Surrogate-model predictions

| compound | functional | remark | work of separation [J/m²] |
|---|---|---|---|
| cubic VH<sub>2</sub>(110)/monoclinic HgCdO<sub>2</sub>(100) | ML-predicted r2SCAN+rVV10 | this method failed a lab check: work of separation | 1.93 |
| hexagonal Nb<sub>2</sub>AlC(0001)/tetragonal MoSi<sub>2</sub>(001) | ML-predicted r2SCAN+rVV10 | - | 4.85 |
| I4/mcm V5Si3(101) on Pbcn Mo2C(111) | ML-predicted r2SCAN+rVV10 | - | 4.96 |
| P42/mnm RuO2(110) on P21/m MoTe2(001) | ML-predicted r2SCAN+rVV10 | - | 0.68 |
| tetragonal Mo<sub>5</sub>Ge<sub>3</sub>(100)/rhombohedral MgCN<sub>2</sub>(01-12) | ML-predicted r2SCAN+rVV10 | this method failed a lab check: work of separation | 0.85 |
| rhombohedral Pd<sub>20</sub>Te<sub>7</sub>(11-20)/WC-type ZrTe(10-11) | ML-predicted r2SCAN+rVV10 | - | 2.45 |
| hexagonal Ti<sub>2</sub>GaC(0001)/tetragonal Zr<sub>2</sub>Si(101) | ML-predicted r2SCAN+rVV10 | - | 3.53 |
| rhombohedral PdCoO<sub>2</sub>(01-12)/hexagonal Ta<sub>3</sub>AlC<sub>2</sub>(0001) | ML-predicted r2SCAN+rVV10 | - | 3.94 |
| Sr(001) on top of TaSi<sub>2</sub>(10−11) | ML-predicted r2SCAN+rVV10 | this method has passed no lab check, and failed one on pairs that react | 1.89 |
| AlB2-type YSi<sub>2</sub>(10-11)/tetragonal Ir<sub>3</sub>Si(110) | ML-predicted r2SCAN+rVV10 | - | 4.97 |
| tetragonal LaOBr(001)/orthorhombic BaMgF<sub>4</sub>(010) | ML-predicted r2SCAN+rVV10 | - | 0.36 |
| hexagonal Ti<sub>2</sub>AlC(0001)/cubic NiAl(110) | ML-predicted r2SCAN+rVV10 | - | 4.22 |